Neural-network predictions

Calculations on Tb on 4H-SiC(000-1) with ML-r²SCAN with HSE06 band edges (remark: this method failed a lab check; 4f levels left out) yield an electron injection barrier of 2.2 eV.
With ML-r²SCAN with HSE06 band edges, we obtain for NbAu2 on c-BN(110) (remark: this method failed a lab check) an electron injection barrier of 2.9 eV.
Calculations on ErPt2 on InAlAs2(001) with ML-r²SCAN with HSE06 band edges (remark: this method failed a lab check; 4f levels left out) yield an electron injection barrier of 0.4 eV.
With ML-r²SCAN with HSE06 band edges, we obtain for YCu2 on GaN(10-10) (remark: this method failed a lab check) an electron injection barrier of 1.0 eV.
Calculations on NbS on 6H-SiC(0001) with ML-r²SCAN with HSE06 band edges (remark: this method failed a lab check) yield an electron injection barrier of 0.1 eV.
Calculations on Hf5Si3 on AlN(10-10) with ML-r²SCAN with HSE06 band edges (remark: this method failed a lab check) yield an electron injection barrier of 2.4 eV.
Calculations on HfMo2 on diamond(001) with ML-r²SCAN with HSE06 band edges (remark: this method failed a lab check) yield an electron injection barrier of 4.0 eV.
Calculations on PtGe on diamond(111) with ML-r²SCAN with HSE06 band edges (remark: this method failed a lab check) yield an electron injection barrier of 4.4 eV.